Predictions of a model fitted to DFT for real and hypothetical materials (not first-principles results)

MnV3Zn2 [Cmmm] / ML-r²SCAN / lowest plasma frequency: 1.70 eV
LaCu2GeSi [No. 107] / ML-r²SCAN / lowest plasma frequency: 4.60 eV
palladium calcium antimonide (Pd9Ca2Sb) [No. 123] / ML-r²SCAN / lowest plasma frequency: 2.92 eV
cadmium calcium iridium oxide (Cd3CaIr2O9) [No. 107] / ML-r²SCAN / lowest plasma frequency: 0.29 eV
intermetallic HfV2Ru [No. 71] / ML-r²SCAN / lowest plasma frequency: 3.87 eV
YAg7Ga5 [Imm2] / ML-r²SCAN / lowest plasma frequency: 4.07 eV
Y2Pt4Al3 [Cmce] / ML-r²SCAN / lowest plasma frequency: 2.80 eV
intermetallic BaNiPd6Rh3 [No. 47] / ML-r²SCAN / lowest plasma frequency: 2.82 eV